crystal	space group	system	functional	remark	result
C8H11BO4	P-1	-	ML-HSE06, on the structure from r2SCAN+rVV10	-	optical dielectric constant ε_∞ calculated with HSE06 2.68
orthorhombic chromium(III) arsenate	No. 63	(001) face, from the bulk band edges	ML-HSE06	-	E_vac − E_VBM 7.08 eV
orthorhombic K2AgPdF6	No. 21	-	ML-r2SCAN	-	plasma frequency 1.31 eV
rhombohedral InSn2OAs3	No. 166	(11-23) face	ML-r2SCAN	-	surface formation energy 0.43 J/m^2
Mn(O2)F	C2221	-	ML-r2SCAN+U	-	G-modulus 40.3 GPa
TmAcS3	Cmcm	-	ML-HSE06	4f levels left out	estimated band-gap energy 1.72 eV
orthorhombic CsNd2CuTe4	No. 63	(130) face	ML-r2SCAN+rVV10	4f levels left out	E_vac − E_VBM 4.38 eV
tetragonal palladium(II) selenide (110) with a rock-salt nickel oxide (100) overlayer	-	-	ML-r2SCAN+rVV10	this method failed a lab check	work of separation W_sep 0.79 J/m^2
InGaAlSb3	Imm2	Zr on In's site	ML-HSE06	further charges may be stable	ε(+/0) − E_v 0.48 eV
cubic gallium arsenide (110) with a cubic iridium(100) overlayer	-	-	ML-r2SCAN+rVV10	this method failed a lab check	work of separation W_sep 3.43 J/m^2
monoclinic Sc2Ir3Al9	No. 15	-	ML-r2SCAN	-	estimated band-gap energy 0.00 eV
V2W2O11	R-3m	(10-11) surface, from the bulk band edges	ML-HSE06	-	E_vac − E_VBM 9.90 eV
trigonal Ca3SeS2	No. 164	F_S defect, growth conditions most conducive to defect formation	ML-r2SCAN with HSE06 band edges	further charges may be stable	ΔH_f (E_F = E_VBM + E_g/2) -0.32 eV
MnBi(AsO4)2	C2/c	-	ML-HSE06	-	formation energy -1.38 eV per atom
spinel Y2ZnS4	-	-	ML-r2SCAN+rVV10	-	hole effective mass 0.96 m_e
orthorhombic ordered CdCl1.5Br0.5	No. 25	-	ML-r2SCAN+rVV10	-	hole effective mass 1.68 m_e
monoclinic Mn3Cu2As6F40	No. 3	-	ML-r2SCAN+U+rVV10 and HSE06	-	static k value 4.93
interface of Ba0.5Pb0.5Sn0.5Ti0.5O3 with NaSb0.25Nb0.75O3, strained to BiScO3 (001)	-	-	an ML model of a dielectric-dependent hybrid + SOC	this method failed a lab check	conduction-band edge of NaNb0.75Sb0.25O3 above that of Ba0.5Pb0.5Sn0.5Ti0.5O3 -1.03 eV
non-crystalline Nb0.51Se0.26Ge0.23	-	-	ML-r2SCAN+rVV10	a learned potential made the glass	elastic modulus (E) 98 GPa
orthorhombic Pm6PtC4	No. 63	-	ML-r2SCAN+rVV10	-	G-modulus 45.2 GPa
hexagonal ScTi2KN4	No. 194	-	ML-r2SCAN	-	bulk elastic modulus 182 GPa
monoclinic ordered Mg0.25Zn0.75Te0.25S0.75	No. 12	-	ML-HSE06 with spin-orbit coupling	-	estimated band-gap energy 2.52 eV
interface of ZnTe0.5S0.5 with AlSb0.625As0.375, strained to ZnSe (001)	-	-	ML-HSE06 + SOC	this method failed a lab check	valence-band edge of ZnS0.5Te0.5 above that of AlAs0.375Sb0.625 -0.89 eV
YGa on diamond(110)	-	-	ML-r2SCAN with HSE06 band edges	this method failed a lab check	electron barrier height 4.18 eV